Learned estimates of DFT results for known or invented materials

Ta4WRh (P4/mmm) | ML-r2SCAN | elastic constant (C13): 181 GPa
NaLiPtN$_2$ (P-3m1) | ML-r2SCAN | elastic constant (C13): 25 GPa
Gd2TaMo14S22 (R-3) | ML-r2SCAN | elastic constant (C13): 58 GPa
Gd-211 (Gd-211) | ML-r2SCAN | elastic constant (C13): 85 GPa